Surrogate-model predictions for known or invented materials (not simulated directly)

Within an ML model of a dielectric-dependent hybrid with spin–orbit coupling, β-AlGaO3/β-Al0.25In0.25Ga1.5O3 on β-In0.25Ga1.75O3(010) (remark: this method failed a lab check) is found to have an electron barrier from the first layer into the second of -1.00 eV.

BaSn0.5Ti0.5O3/SrZr0.75Ti0.25O3 on a (001) LaScO3 substrate was studied in an ML model of a dielectric-dependent hybrid with spin–orbit coupling (remark: this method failed a lab check), where its electron barrier from the first layer into the second equals -0.06 eV.

KTaO3/PbHfO3 on a (001) Ba0.5Sr0.5HfO3 substrate was studied in an ML model of a dielectric-dependent hybrid with spin–orbit coupling (remark: this method failed a lab check), where its electron barrier from the first layer into the second equals 0.55 eV.

BiGaO3/KTaO3 on a (001) Ba0.5Sr0.5HfO3 substrate was studied in an ML model of a dielectric-dependent hybrid with spin–orbit coupling (remark: this method failed a lab check), where its electron barrier from the first layer into the second equals 0.14 eV.

Within an ML model of a dielectric-dependent hybrid with spin–orbit coupling, NaTa0.25Sb0.75O3/SrZr0.5Sn0.5O3 on a (001) LSAT substrate (remark: this method failed a lab check) is found to have an electron barrier from the first layer into the second of 2.58 eV.

NaTa0.25Sb0.75O3/KTa0.25Nb0.75O3 on a (001) PrScO3 substrate was studied in an ML model of a dielectric-dependent hybrid with spin–orbit coupling (remark: this method failed a lab check), where its electron barrier from the first layer into the second equals -0.08 eV.

PbZr0.75Hf0.25O3/KTaO3 on a (001) BaTiO3 substrate was studied in an ML model of a dielectric-dependent hybrid with spin–orbit coupling (remark: this method failed a lab check), where its electron barrier from the first layer into the second equals -0.32 eV.

KNb0.5Sb0.5O3/LaScO3 on a (001) KTaO3 substrate was studied in an ML model of a dielectric-dependent hybrid with spin–orbit coupling (remark: this method failed a lab check), where its electron barrier from the first layer into the second equals 2.11 eV.

β-AlIn0.25Ga0.75O3/β-AlGaO3 on β-Al0.5Ga1.5O3(−201) was studied in an ML model of a dielectric-dependent hybrid with spin–orbit coupling (remark: this method failed a lab check), where its electron barrier from the first layer into the second equals 0.22 eV.

BaTiO3/YScO3 on a (001) KTaO3 substrate was studied in an ML model of a dielectric-dependent hybrid with spin–orbit coupling (remark: this method failed a lab check), where its electron barrier from the first layer into the second equals 3.19 eV.

SrTiO3/K0.5Na0.5Ta0.5Nb0.5O3 on a (001) KTaO3 substrate was studied in an ML model of a dielectric-dependent hybrid with spin–orbit coupling (remark: this method failed a lab check), where its electron barrier from the first layer into the second equals -0.27 eV.

Within an ML model of a dielectric-dependent hybrid with spin–orbit coupling, Ba0.5Pb0.5TiO3/Ba0.5Pb0.5Hf0.5Ti0.5O3 on a (001) K0.5Ag0.5NbO3 substrate (remark: this method failed a lab check) is found to have an electron barrier from the first layer into the second of 0.79 eV.

β-Al0.5In0.25Ga1.25O3/β-(Al0.75In0.25)2O3 on a (001) β-Ga2O3 substrate was studied in an ML model of a dielectric-dependent hybrid with spin–orbit coupling (remark: this method failed a lab check), where its electron barrier from the first layer into the second equals 0.60 eV.

NaSbO3/Y0.5Bi0.5ScO3 on a (001) BaHf0.75Sn0.25O3 substrate was studied in an ML model of a dielectric-dependent hybrid with spin–orbit coupling (remark: this method failed a lab check), where its electron barrier from the first layer into the second equals 2.72 eV.

Within an ML model of a dielectric-dependent hybrid with spin–orbit coupling, PbZr0.5Ti0.5O3/BaSnO3 on a (001) KNbO3 substrate (remark: this method failed a lab check) is found to have an electron barrier from the first layer into the second of -1.05 eV.

β-AlIn0.5Ga0.5O3/β-Al1.25In0.25Ga0.5O3 on a (001) β-Al0.25Ga1.75O3 substrate was studied in an ML model of a dielectric-dependent hybrid with spin–orbit coupling (remark: this method failed a lab check), where its electron barrier from the first layer into the second equals 0.56 eV.

BaTi0.75Ge0.25O3/SrSnO3 on a (001) PrScO3 substrate was studied in an ML model of a dielectric-dependent hybrid with spin–orbit coupling (remark: this method failed a lab check), where its electron barrier from the first layer into the second equals 0.23 eV.

Within an ML model of a dielectric-dependent hybrid with spin–orbit coupling, β-Al0.5In0.5GaO3/β-(Al0.75Ga0.25)2O3 on a (001) β-In0.25Ga1.75O3 substrate (remark: this method failed a lab check) is found to have an electron barrier from the first layer into the second of 1.13 eV.

Ba0.5Sr0.5HfO3/PbHfO3 on PbTiO3(001) was studied in an ML model of a dielectric-dependent hybrid with spin–orbit coupling (remark: this method failed a lab check), where its electron barrier from the first layer into the second equals -1.52 eV.

LaAl0.5Ga0.5O3/LaGaO3 on a (001) NaTaO3 substrate was studied in an ML model of a dielectric-dependent hybrid with spin–orbit coupling (remark: this method failed a lab check), where its electron barrier from the first layer into the second equals 0.02 eV.

KNbO3/BaSnO3 on a (001) SrTiO3 substrate was studied in an ML model of a dielectric-dependent hybrid with spin–orbit coupling (remark: this method failed a lab check), where its electron barrier from the first layer into the second equals 0.39 eV.

K0.5Na0.5NbO3/PbTiO3 on CaZrO3(001) was studied in an ML model of a dielectric-dependent hybrid with spin–orbit coupling (remark: this method failed a lab check), where its electron barrier from the first layer into the second equals 0.35 eV.

NaNbO3/K0.5Ag0.5NbO3 on a (001) KNb0.25Sb0.75O3 substrate was studied in an ML model of a dielectric-dependent hybrid with spin–orbit coupling (remark: this method failed a lab check), where its electron barrier from the first layer into the second equals -0.23 eV.

Within an ML model of a dielectric-dependent hybrid with spin–orbit coupling, β-Al0.25In0.25Ga1.5O3/β-Al0.75In0.5Ga0.75O3 on a (010) β-Al0.25In0.25Ga1.5O3 substrate (remark: this method failed a lab check) is found to have an electron barrier from the first layer into the second of 0.00 eV.